Rough figures, taken from calculations and perturbed at random

Compound  Space group  Case  Functional  Remark  Result
diamond cubic Si  Fd-3m  Au at a Si site paired with a Ge atom occupying a Si site  approximate HSE06  -  binding energy (positive if they attract) (Au_Si(+1) + Ge_Si(0) → Au_Si–Ge_Si(+1)) -0.07 eV
In2O3  -  interstitial Au in charge state +3, bixbyite  approximate HSE06  -  energy barrier for diffusion (excluding formation) (in all three dimensions) 1.68 eV
hexagonal GaN  -  As substituting for N and the P-on-N substitution side by side  approximate HSE06  -  +1/0 ionization level above the VBM 0.58 eV
quartz (SiO2)  P3221  Ge on Si's site next to interstitial Na  approximate HSE06  the host may rearrange around Ge_Si–Na_i(-1); the host may rearrange around Na_i(-1)  binding energy (positive if they attract) (Ge_Si(0) + Na_i(-1) → Ge_Si–Na_i(-1)) 3 eV
zinc-blende GaAs  F-43m  N on As's site next to a vacancy of As  approximate HSE06  N_As–v_As can rearrange into a lower defect; v_As can rearrange into a lower defect  binding energy (positive if they attract) (between neutral defects) 0.36 eV
HfZrO4  Pc  N_O-N_O complex, an ordered alloy  approximate HSE06  N_O–N_O(+4) may not be converged  reaction energy gain for N_O(+2) + N_O(+2) → N_O–N_O(+4) 2.86 eV
hexagonal GeO2  -  interstitial H adjacent to the N-on-O substitution  approximate HSE06  -  transition level above valence band (+1/0) 1.48 eV
rutile (TiO2)  -  substitutional Al on the Ti site immediately neighbouring substitutional F on the O site  approximate HSE06  sensitive to the host's soft mode  depth of the +1/0 level below the CBM 2.93 eV